{"formula": "HgTeTa2O7", "sg": "#71", "xc": "ML-DFT-r2SCAN", "estimated smallest direct gap including spin–orbit coupling (SOC) [eV]": 2.32}
{"formula": "MgYSn", "sg": "P4/nmm", "xc": "ML-DFT-r2SCAN", "interband contribution to ε_2 at 0.5 eV": 21.2}